Estimates, from a fitted model

Columns: ML-estimated volume per atom [Å³]; ML-estimated bulk modulus [GPa]; ML-estimated Debye characteristic temperature [kelvins]
C7CsO4 is 14.2, 22.9, 276
Mg3O14P2Pb3W is 13.6, 72, 338
B6BrCs2KO10 is 14.6, 49.8, 378
BaCsS6Tb3 is 27, 49.0, 239
Ga6Li10Sn3 is 17.3, 41.3, 325
CeOs2P2 is 16.7, 142, 308
B5Gd4Li2O15Tl is 11.7, 111, 404
BrH3Sn (No. 36) is 19.1, 9.0, 137
Ba2CrGeLi6S10 is 21, 41.7, 308
CCu0.04Mg0.96O3 is 9.3, 112, 693
Ga2Hf3Na3S12 (No. 14) is 23, 38.4, 245
O4TeZn2 (No. 1) is 14.2, 55, 287
PdSe3Zr is 23, 40.0, 203
Si0.96Ge0.04 is 20, 93, 598
As4Ba8H6O13 is 17.6, 41.8, 251
Cl5H2NdORb2 is 24, 19.0, 183
InH2C6S4Cl4O2 (No. 63) is 19.0, 9.0, 181
Al3K3O22P4Zr3 is 13.8, 83, 529
La3Nb2C6 is 16.0, 133, 405
DyH3MoO7Zn is 11.5, 64, 345
H20Li10NiO12 is 8.0, 24.4, 507
Sr1.8Ba4.2V9S22O2 is 21, 44.9, 263
PrHf3F15 is 14.2, 63, 320
LuCo13 is 12.3, 166, 399
Cl18Gd2I6Mn3Si3 is 31, 14.7, 151
Te8HBrF5N2 is 23, 20.0, 153
LaTiCo11 is 13.2, 139, 361
As3H12Li3O19Zn4 is 10.4, 45.5, 376
Cd0.54Co0.46Cr2O4 is 10.8, 202, 511
GeI6Sr4 (No. 15) is 40, 20.3, 148
EuH4Mo2NO8 is 12.1, 55, 331
FeH10N2Br5O is 14.3, 17.0, 210